Wherever a method is named below, the value is a machine-learned estimate of what it would give, not a calculation or measurement. Some random noise has been added.

Density functional theory with surrogate HSE06 puts the E_bind for neutral pair from neutral constituents (isolated defects minus complex) for the Br_Ge-Cr_Si complex in zinc-blende SiGe (F-43m, modeled as an ordered alloy) at about 1.86 eV.
Using surrogate HSE06, we find that the vacancy-dopant cluster binding energy (amount by which the neutral cluster lies below all its isolated neutral parts) for a vacancy whose nearest neighbours include one Te and one Zn in diamond-cubic germanium is about 3.5 eV.
Modelling an extra Li atom between lattice sites added to the dopant-decorated vacancy N4V in diamond-cubic Ge (Fd-3m) with surrogate HSE06, one finds that the trapping energy (energy released when the neutral cluster binds one more neutral interstitial) is about 1.9 eV.
If surrogate HSE06 is used for the vacancy-centred PV cluster in germanium after capturing an extra Cu atom between lattice sites, the resulting neutral-interstitial binding energy is 3.7 eV.
System: a pair made of Sb on the Ge site and Cr on the Si site in zinc blende Si0.5Ge0.5 (ordered arrangement of the alloy atoms); functional: surrogate HSE06; association energy for neutral pair from neutral constituents (energy released on pairing): about 1.3 eV.
System: phosphorus replacing germanium adjacent to a chromium interstitial defect in zinc blende Si0.5Ge0.5 (an ordered alloy); functional: surrogate HSE06; E_b for neutral pair from neutral constituents (energy released on pairing): 0.49 eV.
Going by surrogate HSE06, the binding energy (positive if they attract) (between neutral defects) for La on Ge's site next to Ni on Ge's site in zinc-blende SiGe (F-43m, an ordered alloy) should be 1.4 eV.
The surrogate HSE06 value of the E_bind for neutral pair from neutral constituents (positive means attraction) for Ag on Si's site next to Cl on Si's site in diamond cubic Si (Fd-3m) is 2.9 eV.
For reference, the surrogate HSE06 binding energy (positive if they attract) (between neutral defects) for a vacancy on the Si sublattice paired with substitutional Br on the Si site in zinc-blende SiGe (#216, ordered alloy) is about 2.5 eV.
When Zr on Ge's site next to interstitial Mo in diamond-cubic Ge (Fd-3m) is treated with surrogate HSE06, the binding energy for neutral pair from neutral constituents (positive means attraction) is about 2.0 eV.
For α-germanium containing an interstitial N atom attached to the Se3V complex (remark: all defects neutral), the interstitial trapping energy expected from surrogate HSE06 is 1.6 eV.
Our surrogate HSE06 estimate of the binding energy of the complex for neutral defects (positive = bound) for a Sc substitutional on Ge complexed with Zr at an interstitial site in zinc-blende SiGe (ordered alloy) is 2.2 eV.
